These calculated values have been blurred a little, so none is exact.

Density functional theory with approximate HSE06 puts the binding energy (positive if they attract) (Fermi level at the valence band's top) for antisite Ga on the Zn sublattice neighboring W incorporated on the In sublattice (Ga_Zn–W_In) in IGZO (#10, ordered alloy structure) (remark: Ga_Zn–W_In(+4) may not be converged; W_In(+3) may not be converged) at about -0.70 eV.
For a (10-11) grain boundary in Ru with S for its tight atom, the approximate r2SCAN segregation energy per defect is about -1.4 eV.
Approximate r2SCAN free energy of segregation to grain boundaries for Al with Te in solid solution (450 K): about -1.19 eV.
Approximate r2SCAN+rVV10 with HSE06 band edges predicts the hole barrier from the lower sheet into the upper for a bilayer with WSeS on top of MoSe₂ (remark: this method failed a lab check: barrier for holes) to be 0.4 eV.
Within the approximate PBE0 approximation, the transition level above valence band (0/-1) for N on O's site next to a vacancy of O in monoclinic HfO2 (P21/c) takes the value 4.60 eV.
For a system consisting of a P vacancy defect (Vac_P) in zincblende indium phosphide (#216), the approximate HSE06 transition level above valence band (+3/+1) is 0.1 eV.
As for Y migration by the vacancy mechanism in TiO2 (P42/mnm, rutile, on Ti's site, paired with a vacancy of Ti, charge -5) (remark: The guest and the vacancy have formal charges of one sign, so they may repel, and be kept together only by the definition), the migration barrier (along [0 0 1]) with approximate HSE06 comes out at 1.88 eV.
For diffusion of Ti-site Si via Ti vacancies in titanium (#194, hcp), the top of the highest hop in which the guest moves at the approximate r2SCAN level of theory is about 1.37 eV.
